{"compound": "interface of β-Ga1.5In0.5O3 with β-AlGa0.5In0.5O3 (substrate: β-Al0.25In0.25Ga1.5O3(−201))", "method": "an ML model of a dielectric-dependent hybrid + spin-orbit coupling", "remark": "this method failed a lab check", "conduction band offset (second layer relative to the first layer) [eV]": 0.45}
{"compound": "interface of β-Ga1.5In0.5O3 with β-Ga2O3 (substrate: β-AlIn0.25Ga0.75O3(001))", "method": "an ML model of a dielectric-dependent hybrid + spin-orbit coupling", "remark": "this method failed a lab check", "conduction band offset (second layer relative to the first layer) [eV]": 0.36}